All values below are estimates from a machine-learned model of what the named method would give, not calculations or measurements. Some random noise has been added.

ML-predicted hybrid DFT (HSE06) predicts the binding energy (positive if they attract) (between neutral defects) for a defect pair of bromine incorporated on the oxygen sublattice and antimony incorporated on the oxygen sublattice in hexagonal La2O3 to be 2.1 eV.
Within the ML-predicted DFT (r2SCAN) approximation, the work of separation (relaxed, with the impurity staying on whichever surface gives the lower energy) for a layer of Zn(0001) on a substrate of TaB(111) (CrB type) with 3/4 ML of manganese sandwiched between them (remark: not checked against measurements) takes the value about 3.4 J m⁻².
For reference, the ML-predicted DFT (r2SCAN) interfacial work of separation for the Al₃Sc(111)/HfC(001) (rock salt type) junction incorporating 9.3 atoms/nm² of chlorine (remark: not checked against measurements) is 0.4 J m⁻².
The interfacial dopant segregation energy obtained with ML-predicted DFT (r2SCAN) for the La/SiGe(110) interface with an extra molybdenum atom between lattice sites (remark: an idealized interface) is -1.3 eV.
Turning to a Zr–C defect pair (Zr_{Ge}–C_{i}) in zinc-blende SiGe (atomically ordered alloy), the ML-predicted hybrid DFT (HSE06) binding energy E_b for neutral defects (energy cost of separating the pair) amounts to 2.45 eV.
When substitutional nitrogen on the Si site at the boundary between Si(110) and a film of HfOs (relaxed from COD 1523505) (remark: an idealized interface) is treated with ML-predicted DFT (r2SCAN), the interface segregation energy is -2.9 eV.
For a system consisting of the interface between Au(111) and SnO₂(110) (rutile type) containing 9.3 carbon atoms per square nanometre (remark: this method failed a lab check: a work of adhesion's change between two substrates), the ML-predicted r2SCAN+rVV10 relaxed adhesion energy (work per area to split the interface, minimized over which surface keeps the impurity) is 0.3 J m⁻².
